Approximate values: calculated results with some random noise added.

For a system consisting of B in place of Ge at the interface of GaAs on Ge(110) (1.46×10¹⁴ per cm²), the approximate HSE06 interface segregation energy E_seg with respect to bulk Ge is 0.1 eV.
The approximate r2SCAN value of the work of separation W_sep without relaxation for the largely disordered RuZr–HfO₂ interface, with 7 O/nm² at the interface (remark: a learned potential made the glass) is about 3.4 J/m^2.
For a Ca–N defect pair (Ca_Hf–N_O) in monoclinic hafnium dioxide (No. 14) (remark: the host may rearrange around Ca_Hf(0)), the approximate HSE06 E_bind for neutral defects (positive if bound) is about 3.2 eV.
The approximate r2SCAN functional places the energy at the substitutional site in the third Si atomic layer relative to the main interface site for As substituting for Si at the interface between GaP and the Si(001) substrate (2D concentration of 1.69×10¹⁴ atoms per cm²) at about 0.20 eV.
According to approximate HSE06, the metastable trap level Et − Ev (0/+1) for a Ge–H defect pair (Ge_Ga–Hᵢ) in monoclinic gallia equals 2.91 eV.
Entry for an Y–H defect pair (Y_Al–Hᵢ) in aluminium nitride: approximate HSE06 E_bind for neutral defects (positive if bound) = about 0.1 eV.
The approximate r2SCAN value of the Gibbs free energy of grain boundary segregation for Li in Ru at 700 K is -0.69 eV.
Method: approximate r2SCAN+rVV10; property: ideal work of separation (unrelaxed); structure: the ZrSiS–monolayer Sb₂Te₃ interface; value: 0.21 J/m^2.
According to approximate r2SCAN, the highest saddle-point energy for solute jumps for Au migration by the vacancy mechanism in Ti (P63/mmc, hcp, on Ti's site, paired with a vacancy of Ti) equals 1.22 eV.
When diffusion of interstitial Hf in α-quartz germanium oxide (charge state +2) (remark: The program warned of excitonic_instability at the lowest form or on the highest hop, so an electronic state may not be the lowest; At the highest saddle the closed shell isn't the lowest electronic state) is treated with approximate HSE06, the migration energy (Em) parallel to [0 0 1] is 3.0 eV.
Density functional theory with approximate r2SCAN with hybrid band edges puts the valence-band offset (InP minus Ho₂O₃) for Ho₂O₃ on an InP substrate (remark: a learned potential made the glass; this method failed its lab check; 4f levels left out) at 2.2 eV.
System: the interface between the GaAs film and the Ge(001) substrate; functional: approximate HSE06; valence-band offset (GaAs minus Ge): about -0.70 eV.
Within approximate r2SCAN+rVV10 with HSE06 band edges, the conduction-band offset (Ca₂Nb₂O₇ minus ZnS) for Ca₂Nb₂O₇(110) on a cubic ZnS(110) substrate comes to -0.5 eV.
The approximate HSE06 + spin-orbit coupling result for the energy of segregation from the bulk of the Se_Si defect with 3 Ti and 3 Si in its coordination shell at site 3 in plane 1 of the Si/a-Ti₀.₅₀Si₀.₅₀ junction (wide sample 4) is -2.25 eV.
